Surrogate-model predictions

ML-predicted r2SCAN+rVV10 gives P63/mmc Nb2AlC(0001) on Pnma Sr2Ge(010) (remark: this method failed a lab check: work of separation) a W_sep of 2.2 J/m².
ML-predicted r2SCAN+rVV10 gives fcc Pd(111) grown on orthorhombic Pd3B(110) a W_sep of 3.67 J/m².
ML-predicted r2SCAN+rVV10 predicts that fcc Rh(100) grown on orthorhombic Sr2Ta2O7(010) (remark: this method failed a lab check: work of separation) has a W_sep of 0.94 J/m².
ML-predicted r2SCAN+rVV10 predicts that hcp Os(0001) grown on hexagonal TaB2(0001) has a W_sep of 6.06 J/m².
ML-predicted r2SCAN+rVV10 gives fcc Rh(110) grown on cubic Ir(111) a W_sep of 4.71 J/m².
ML-predicted r2SCAN+rVV10 predicts that orthorhombic Ni2Ge(101) grown on tetragonal Sn(110) has a W_sep of 2.16 J/m².
ML-predicted r2SCAN+rVV10 gives orthorhombic YGe(010) grown on cubic PtAl(110) a W_sep of 2.95 J/m².
ML-predicted r2SCAN+rVV10 gives cubic LaNi2(111) grown on tetragonal Ta3B2(110) a W_sep of 3.5 J/m².
ML-predicted r2SCAN+rVV10 predicts that Chevrel-phase Mo3Te4(10-11) grown on α-V3S(101) has a W_sep of 2.1 J/m².
ML-predicted r2SCAN+rVV10 predicts that orthorhombic BaCO3(001) grown on ilmenite-type CaSnO3(01-12) has a W_sep of 1.01 J/m².
ML-predicted r2SCAN+rVV10 predicts that R-3m Bi(01-12) on Pm-3n V3Si(110) has a W_sep of 2.98 J/m².
ML-predicted r2SCAN+rVV10 predicts that Fm-3m Cu(111) on P4/nmm BaHCl(101) (remark: this method failed a lab check: work of separation) has a W_sep of 0.77 J/m².
ML-predicted r2SCAN+rVV10 predicts that Fm-3m CaO(100) on P63mc CdSe(10-10) has a W_sep of 0.56 J/m².
ML-predicted r2SCAN+rVV10 gives P63/m Nb3Te4(10-10) on R-3c TeO3(01-12) (remark: this method failed a lab check: work of separation) a W_sep of 3.38 J/m².
ML-predicted r2SCAN+rVV10 gives Ni(111)/Mo2N(100) (remark: this method has passed no lab check, and failed one on pairs that react) a W_sep of 3.77 J/m².
ML-predicted r2SCAN+rVV10 predicts that orthorhombic NiGe(101) grown on hexagonal Zn(0001) has a W_sep of 2.03 J/m².